Neural-network predictions for real and hypothetical materials.

Calculations on amorphous SiO2/HfO2 with an oxide layer of 75% Sc and 25% Nd with ML-DFT-r2SCAN (remark: a learned potential made the glass; this method failed a lab check; the HfO2 is largely crystalline) yield a shift in threshold voltage of -0.26 V.
Calculations on amorphous SiO2/HfO2 with an oxide layer of 50% C and 50% V with ML-DFT-r2SCAN (remark: a learned potential made the glass; this method failed a lab check; the HfO2 is largely crystalline) yield a shift in threshold voltage of -0.36 V.
Calculations on the a-SiO$_2$/a-HfO$_2$ heterostructure with a ternary oxide interlayer of 75 cation% B and 25 cation% Ga with ML-DFT-r2SCAN (remark: a learned potential made the glass; this method failed a lab check; the HfO2 is largely crystalline) yield a shift in threshold voltage of -0.07 V.
With ML-DFT-r2SCAN, we obtain for the a-SiO$_2$/a-HfO$_2$ heterostructure with a ternary oxide interlayer of 50 cation% Sc and 50 cation% Yb (remark: a learned potential made the glass; this method failed a lab check; the HfO2 is largely crystalline) a shift in threshold voltage of -0.18 V.
With ML-DFT-r2SCAN, we obtain for the a-SiO$_2$/a-HfO$_2$ heterostructure with a ternary oxide interlayer of 75 cation% Yb and 25 cation% Na (remark: a learned potential made the glass; this method failed a lab check; the HfO2 is largely crystalline) a shift in threshold voltage of -0.71 V.
Calculations on the a-SiO$_2$/a-HfO$_2$ heterostructure with a ternary oxide interlayer of 75 cation% Gd and 25 cation% Li with ML-DFT-r2SCAN (remark: a learned potential made the glass; this method failed a lab check; the HfO2 is largely crystalline) yield a shift in threshold voltage of -0.62 V.
With ML-DFT-r2SCAN, we obtain for the a-SiO$_2$/a-HfO$_2$ heterostructure with a ternary oxide interlayer of 75 cation% Zr and 25 cation% V (remark: a learned potential made the glass; this method failed a lab check; the HfO2 is largely crystalline) a shift in threshold voltage of -0.14 V.
Calculations on a-SiO$_2$/GaO_x/a-HfO$_2$ (10.9×10¹⁴ Ga atoms/cm² in the interlayer) with ML-DFT-r2SCAN (remark: a learned potential made the glass; this method failed a lab check; the HfO2 is largely crystalline) yield a shift in threshold voltage of 0.13 V.